At the ML model of a dielectric-dependent hybrid + spin-orbit coupling level, the β-Ga1.25Al0.75O3/β-Al1.25In0.25Ga0.5O3 interface, pseudomorphic on β-Al1.25Ga0.75O3(−201) (remark: this method failed a lab check) shows an electron barrier from the first layer into the second of 0.12 eV. At the ML model of a dielectric-dependent hybrid + spin-orbit coupling level, the β-Ga1.25Al0.75O3/β-In0.25Al0.75GaO3 interface, pseudomorphic on β-Al1.5In0.25Ga0.25O3(010) (remark: this method failed a lab check) shows an electron barrier from the first layer into the second of -0.32 eV. At the ML model of a dielectric-dependent hybrid + spin-orbit coupling level, the β-AlGa0.75In0.25O3/β-In0.5Al1.5O3 interface, pseudomorphic on β-Al0.5Ga1.5O3(010) (remark: this method failed a lab check) shows an electron barrier from the first layer into the second of 0.17 eV. At the ML model of a dielectric-dependent hybrid + spin-orbit coupling level, the Ca0.5Pb0.5Zr0.75Hf0.25O3/Ba0.5Sr0.5Zr0.75Sn0.25O3 interface, pseudomorphic on Ba0.5Pb0.5TiO3(001) (remark: this method failed a lab check) shows an electron barrier from the first layer into the second of 0.10 eV. According to an ML model of a dielectric-dependent hybrid + spin-orbit coupling, the PbTi0.75Zr0.25O3/CaTi0.5Hf0.5O3 interface, pseudomorphic on SrTiO3(001) (remark: this method failed a lab check) has an electron barrier from the first layer into the second of 1.17 eV. At the ML model of a dielectric-dependent hybrid + spin-orbit coupling level, the β-Ga0.75Al1.25O3/β-In0.5Al1.5O3 interface, pseudomorphic on β-Al0.75Ga1.25O3(−201) (remark: this method failed a lab check) shows an electron barrier from the first layer into the second of -0.14 eV. According to an ML model of a dielectric-dependent hybrid + spin-orbit coupling, the BaTi0.25Hf0.75O3/BaTiO3 interface, pseudomorphic on PrScO3(001) (remark: this method failed a lab check) has an electron barrier from the first layer into the second of -0.82 eV. According to an ML model of a dielectric-dependent hybrid + spin-orbit coupling, the β-Al0.25In0.25Ga1.5O3/β-Al1.25In0.5Ga0.25O3 interface, pseudomorphic on β-Al0.25In0.25Ga1.5O3(010) (remark: this method failed a lab check) has an electron barrier from the first layer into the second of 0.42 eV.